BeSnO3 in Cmcm | ML-DFT-r2SCAN | static dielectric constant κ 11
Al4Cd3S9 in C2/c, no. 15 | ML-DFT-r2SCAN | average electron effective mass 0.3 m₀
(001) Co3Ge2 surface in Pnma, no. 62 | ML-RPBE | RPBE adsorption energy of COOH -0.9 eV
(001) HoRb3Cl6 surface in P21/c, no. 14, from the bulk band edges | ML-DFT-HSE06 (remark: 4f levels left out) | E_vac − E_VBM 7.4 eV
NiCu2Rb3Cl9 in P-3m1, no. 164 | ML-DFT-HSE06 | estimated energy band gap 0.0 eV
Pd2In10Sc15Hf3Ba2 in I4mm, no. 107 | ML-DFT-r2SCAN | estimated energy band gap 0.0 eV
Y2PdGe4O12 in Cmme | ML-r2SCAN+U | hole effective mass mh* 6 m₀
(011) RhYO3 surface in Pnma, no. 62, from the bulk band edges | ML-DFT-r2SCAN | E_vac − E_VBM 4.3 eV